Surrogate-model predictions

We ran ML-predicted r²SCAN+rVV10 on trigonal tantalum hemicarbide (0001) with an orthorhombic Nb2B3 (010) overlayer and found that its work of separation is 4.73 J/m².
We ran ML-predicted r²SCAN+rVV10 on P-3m1 Sc2C(0001) on I41/a SrMoO4(001) (remark: this method failed a lab check: work of separation) and found that its work of separation is 2.16 J/m².
We ran ML-predicted r²SCAN+rVV10 on cubic strontium titanate (100) with a tetragonal Ba2ZrO4 (001) overlayer and found that its work of separation is 1.23 J/m².
We ran ML-predicted r²SCAN+rVV10 on orthorhombic BaSiN2 (010) with a cubic ZrRh3 (110) overlayer (remark: this method failed a lab check: work of separation) and found that its work of separation is 1.24 J/m².
When cubic indium arsenide (100) with a cubic potassium chloride (100) overlayer is calculated with ML-predicted r²SCAN+rVV10, the work of separation is 0.35 J/m².
When hexagonal titanium monoselenide (10-10) with a monoclinic Ta2Se3 (10-1) overlayer is calculated with ML-predicted r²SCAN+rVV10, the work of separation is 0.39 J/m².
We ran ML-predicted r²SCAN+rVV10 on rhombohedral yttrium oxyfluoride (0001) with a CaCu5-type ThIr5 (10-10) overlayer (remark: this method failed a lab check: work of separation) and found that its work of separation is 0.81 J/m².
We ran ML-predicted r²SCAN+rVV10 on P-31m Ta2N(0001) on P63/mmc Hf(10-10) and found that its work of separation is 5.53 J/m².
When cubic barium fluoride (111) with a cubic yttrium antimonide (100) overlayer is calculated with ML-predicted r²SCAN+rVV10 (remark: this method failed a lab check: work of separation), the work of separation is 0.66 J/m².
When tetragonal bismuth oxyselenide (101) with a hexagonal titanium diboride (10-11) overlayer is calculated with ML-predicted r²SCAN+rVV10 (remark: this method failed a lab check: work of separation), the work of separation is 0.82 J/m².
When Fm-3m Pt(111) on P63mc Ru7B3(0001) is calculated with ML-predicted r²SCAN+rVV10, the work of separation is 4.59 J/m².
We ran ML-predicted r²SCAN+rVV10 on aluminum (111)/vanadium pentoxide (001) (shcherbinaite type) (remark: this method failed a lab check: a work of adhesion's change between two substrates) and found that its work of separation is 2.5 J/m².
When orthorhombic bismuth vanadate (010) with a rhombohedral gallium oxide (01-12) overlayer is calculated with ML-predicted r²SCAN+rVV10, the work of separation is 1.74 J/m².
We ran ML-predicted r²SCAN+rVV10 on orthorhombic bismuth indate (010) with a half-Heusler niobium iron antimonide (110) overlayer and found that its work of separation is 2.37 J/m².
We ran ML-predicted r²SCAN+rVV10 on Pt(001) on AlPO4(10−12) (berlinite structure) (remark: this method failed a lab check: a work of adhesion's change between two substrates) and found that its work of separation is 0.69 J/m².
We ran ML-predicted r²SCAN+rVV10 on orthorhombic Ge2ON2 (100) with a rocksaline MgMoN2 (0001) overlayer and found that its work of separation is 3.23 J/m².